Estimated by a model fitted to DFT

Cmcm Pd3Te2(010) on Fd-3m YIr2(110) was studied in ML-r²SCAN+rVV10, where its work of separation equals 3.1 J/m². C2/m CuAl(10-1) on R-3m PtCoO2(0001) was studied in ML-r²SCAN+rVV10, where its work of separation equals 5.73 J/m².